ML-DFT (r2SCAN) gives the (110) Cs2CdSnSe4 surface in #121 an ionization potential (IP) of 3.5 eV.
ML-DFT (r2SCAN) predicts that the (010) surface of Cd2CuO3 in Imm2 has an ionization potential (IP) of 5.2 eV.
ML-r²SCAN+rVV10 predicts that the (0001) NaAgGeO2 surface in #156 has an ionization potential (IP) of 4.0 eV.
ML-r²SCAN+rVV10 predicts that the (10-14) CdMgS2 surface in #155 has an ionization potential (IP) of 6.1 eV.
ML-r²SCAN+rVV10 predicts that the (01-12) Au2HfS3 surface in #164 has an ionization potential (IP) of 5.9 eV.
ML-r²SCAN+rVV10 predicts that the (001) surface of C7H13NO8 in P21 has an ionization potential (IP) of 6.2 eV.
ML-r²SCAN+U predicts that the (131) Mn3Cu2FeO6 surface in #12 has an ionization potential (IP) of 4.5 eV.
ML-r²SCAN+rVV10 gives the (001) Cs4BeSbIr surface in #11 an ionization potential (IP) of 1.8 eV.